Estimated by a model fitted to DFT

Pt(111) deposited on TiSi2(010) (Cmcm); ML-r2SCAN+rVV10; work of separation: 4.93 J/m²
RhTe(10-10) deposited on Sc2Te3(001); ML-r2SCAN+rVV10 (remark: this method failed a lab check: work of separation); work of separation: 1.06 J/m²
WSi2(110) deposited on Nb2B3(111); ML-r2SCAN+rVV10; work of separation: 3.67 J/m²
WC-terminated W2C(110)–La(001) interface; ML-r2SCAN+rVV10 (remark: this method has passed no lab check, and failed one on pairs that react); work of separation: 3.28 J/m²
Ta2N(10-10) deposited on KDyS2(10-14); ML-r2SCAN+rVV10 (remark: this method failed a lab check: work of separation); work of separation: 1.49 J/m²
Fe(100) deposited on Te2SO7(010); ML-r2SCAN+rVV10 (remark: this method failed a lab check: work of separation); work of separation: 0.46 J/m²
P4/mbm Mo3B2(100) on Ibam Ba2ZnSb2(011); ML-r2SCAN+rVV10 (remark: this method failed a lab check: work of separation); work of separation: 1.96 J/m²
P4/mmm FePt(100) on C2/m Sc2Si2O7(110); ML-r2SCAN+rVV10 (remark: this method failed a lab check: work of separation); work of separation: 1.02 J/m²